Surrogate-model predictions

ML-estimated r2SCAN+rVV10 gives a hexagonal SrAg5 (10-10)/cubic ThN (100) stack a work of separation of 1.87 J/m². ML-estimated r2SCAN+rVV10 gives a MAX-phase Ti2AlN (10-10)/hexagonal NbB2 (10-11) stack a work of separation of 1.91 J/m². ML-estimated r2SCAN+rVV10 predicts that I4/mmm TiGa3(001) on Fm-3m LaSe(100) has a work of separation of 1.5 J/m². ML-estimated r2SCAN+rVV10 gives a cubic ScPt3 (100)/orthorhombic CuTe (001) stack a work of separation of 1.8 J/m².